Estimated by a model fitted to DFT

When interstitial Cl next to interstitial Ni in diamond cubic Si (space group Fd-3m) is calculated with ML-predicted DFT-HSE06 (remark: shallow levels aren't counted), the (0/+1) charge transition level above the VBM is 1.02 eV.
We ran estimated DFT-HSE06 on Br on As's site next to Mn on Al's site in zinc-blende AlAs (space group F-43m) (remark: shallow levels aren't counted) and found that its (0/+1) charge transition level above the VBM is 1.64 eV.
We ran estimated DFT-HSE06 on the N-Re pair (N_O–Re_Hf) in monoclinic HfO2 (space group P21/c) (remark: shallow levels aren't counted) and found that its (+7/+8) charge transition level above the VBM is 0.15 eV.
When the Nb-P pair (Nb_Si–P_O) in α-quartz SiO2 (space group P3221) is calculated with ML-DFT-HSE06 (remark: shallow levels aren't counted), the (0/+1) charge transition level above the VBM is 2.7 eV.
We ran ML-DFT-HSE06 on the C-Mo pair (C_O–Mo_Si) in hafnon (HfSiO4) (remark: shallow levels aren't counted) and found that its (+2/+4) charge transition level above the VBM is 2.02 eV.
When the Cd-Zn pair (Cd_In–Zn_In) in cubic In2O3 is calculated with surrogate DFT-HSE06 (remark: shallow levels aren't counted), the (0/+1) charge transition level above the VBM is 0.56 eV.
When the Ca-Na pair (Ca_La–Na_La) in rhombohedral LaAlO3 (space group R-3c) is calculated with surrogate DFT-HSE06 (remark: shallow levels aren't counted), the (-3/-2) charge transition level above the VBM is 0.81 eV.
We ran estimated DFT-HSE06 on C on Ce's site next to interstitial vanadium (V, which isn't a vacancy) in ceria (CeO2) (space group Fm-3m) (remark: shallow levels aren't counted) and found that its (-1/+1) charge transition level above the VBM is 2.55 eV.
When W on Ga's site next to interstitial Cl in wurtzite GaN (space group P63mc) is calculated with ML-DFT-HSE06 (remark: shallow levels aren't counted), the (-1/0) charge transition level above the VBM is 3.19 eV.
We ran surrogate DFT-HSE06 on the Nb-Sb pair (Nb_Zn–Sb_Zn) in wurtzite ZnO (space group P63mc) (remark: shallow levels aren't counted) and found that its (+2/+3) charge transition level above the VBM is 1.51 eV.
We ran ML-DFT-HSE06 on the C-Mo pair (C_O–Mo_Ga) in monoclinic Ga2O3 (remark: shallow levels aren't counted) and found that its (+5/+6) charge transition level above the VBM is 1.28 eV.
When the Ca-In pair (Ca_Sn–In_Sn) in rutile SnO2 (space group P42/mnm) is calculated with estimated DFT-HSE06 (remark: shallow levels aren't counted), the (-3/-2) charge transition level above the VBM is 1.96 eV.
We ran surrogate DFT-HSE06 on the C-K pair (C_O–K_i) in α-Al2O3 (remark: shallow levels aren't counted) and found that its (+5/+7) charge transition level above the VBM is 0.66 eV.
When the Ta-Y pair (Ta_Ga–Y_Ga) in zincblende GaAs (space group F-43m) is calculated with ML-estimated DFT-HSE06 (remark: shallow levels aren't counted), the (+1/+2) charge transition level above the VBM is 0.62 eV.
When the Cd-Na pair (Cd_In–Na_In) in zincblende InP is calculated with ML-predicted DFT-HSE06 (remark: shallow levels aren't counted), the (-3/-2) charge transition level above the VBM is 0.85 eV.
When the N-O pair (N_Si–O_C) in 4H-SiC (space group P63mc) is calculated with ML-predicted DFT-HSE06 (remark: shallow levels aren't counted), the (0/+1) charge transition level above the VBM is 2.76 eV.
We ran ML-predicted DFT-HSE06 on the Ru-S pair (Ru_C–S_C) in cubic diamond (C) (remark: shallow levels aren't counted) and found that its (0/+1) charge transition level above the VBM is 2.98 eV.
When the C-Mg pair (C_S–Mg_W) in tungstenite (WS2) (space group P63/mmc) is calculated with ML-predicted DFT-HSE06 (remark: shallow levels aren't counted), the (-1/0) charge transition level above the VBM is 0.64 eV.
We ran ML-estimated DFT-HSE06 on the Al-Si pair (Al_Zr–Si_O) in monoclinic ZrO2 (remark: shallow levels aren't counted) and found that its (-1/+1) charge transition level above the VBM is 3.47 eV.
When the Ag-Cu pair (Ag_Zr–Cu_i) in HfZrO4 (space group Pc) (alloy in an ordered configuration) is calculated with ML-estimated DFT-HSE06 (remark: shallow levels aren't counted), the (-2/-1) charge transition level above the VBM is 3.06 eV.
We ran ML-estimated DFT-HSE06 on the Ga-Zn pair (Ga_Ge–Zn_Ge) in argutite (GeO2) (remark: shallow levels aren't counted) and found that its (-3/-2) charge transition level above the VBM is 1.8 eV.
When C on F's site next to interstitial H in CaF2 (space group Fm-3m) is calculated with ML-predicted DFT-HSE06 (remark: shallow levels aren't counted), the (+2/+4) charge transition level above the VBM is 3.7 eV.
When the W-Li pair (W_B–Li_i) in zincblende BN is calculated with surrogate DFT-HSE06 (remark: shallow levels aren't counted), the (-1/0) charge transition level above the VBM is 5.37 eV.
When Be on In's site next to Mg on Ga's site in CuAu-I ordered InGaAs2 (space group P-4m2) (an ordered alloy) is calculated with ML-estimated DFT-HSE06 (remark: shallow levels aren't counted), the (-2/0) charge transition level above the VBM is 0.14 eV.
We ran ML-predicted DFT-HSE06 on the P-Cr pair (P_Sn–Cr_i) in romarchite (SnO) (remark: shallow levels aren't counted) and found that its (+1/+2) charge transition level above the VBM is 0.18 eV.
We ran ML-estimated DFT-HSE06 on the Cu-Li pair (Cu_Zn–Li_i) in cubic ZnSe (remark: shallow levels aren't counted) and found that its (0/+1) charge transition level above the VBM is 0.12 eV.
We ran ML-estimated DFT-HSE06 on the As-Hf pair (As_O–Hf_Si) in sinoite (Si2N2O) (remark: shallow levels aren't counted) and found that its (+1/+2) charge transition level above the VBM is 0.75 eV.
We ran ML-estimated DFT-HSE06 on the Sn-N pair (Sn_Mg–N_i) in rocksalt MgO (remark: shallow levels aren't counted) and found that its (+1/+2) charge transition level above the VBM is 1.79 eV.
When the Mn-Y pair (Mn_Al–Y_Al) in wurtzite AlN (space group P63mc) is calculated with surrogate DFT-HSE06 (remark: shallow levels aren't counted), the (+1/+2) charge transition level above the VBM is 0.66 eV.
We ran ML-estimated DFT-HSE06 on the complex formed by Br at the O position and vanadium at an interstitial site in C-type Sc2O3 (remark: shallow levels aren't counted) and found that its (0/+1) charge transition level above the VBM is 4.78 eV.
We ran ML-DFT-HSE06 on the Si-Zn pair (Si_N–Zn_Si) in beta-Si3N4 (space group P63/m) (remark: shallow levels aren't counted) and found that its (-1/0) charge transition level above the VBM is 2.74 eV.
We ran ML-predicted DFT-HSE06 on interstitial H next to interstitial Ni in cubic Y2O3 (space group Ia-3) (remark: shallow levels aren't counted) and found that its (+1/+2) charge transition level above the VBM is 2.64 eV.